Surrogate-model predictions for materials that may not exist (not calculations).

Sr2NiZn3 (Pmm2) | ML-r²SCAN | formation energy: -0.17 eV/atom
Al$_{10}$Zn$_{4}$CaO$_{20}$ (#160) | ML-r²SCAN | formation energy: -2.93 eV/atom
SnBiPt$_{2}$Ba (#11) | ML-r²SCAN | formation energy: -0.78 eV/atom
TbBaNaBr$_{6}$ (#163) | ML-r2SCAN+rVV10 | formation energy: -2.17 eV/atom
Ti$_{8}$Ga$_{2}$FeGe$_{6}$Pt$_{11}$ (#71) | ML-r²SCAN | formation energy: -0.82 eV/atom
SnInCdNi$_{9}$N$_{3}$ (#160) | ML-r²SCAN | formation energy: -0.09 eV/atom
CH5N5O6PbW (P-1) | ML-r2SCAN+rVV10 | formation energy: -0.78 eV/atom
Cd$_{2}$SrRaO$_{4}$ (#1) | ML-r²SCAN | formation energy: -1.98 eV/atom
Au$_{9}$Pd$_{9}$Co$_{4}$Cr$_{2}$ (#25) | ML-r²SCAN | formation energy: -0.05 eV/atom
PtZn$_{3}$Zr$_{12}$ (#123) | ML-r²SCAN | formation energy: -0.23 eV/atom
Pr$_{2}$C$_{2}$H (#11) | ML-r²SCAN | formation energy: -0.41 eV/atom
AlIrBaH$_{6}$ (#216) | ML-GGA-PBEsol | formation energy: -0.35 eV/atom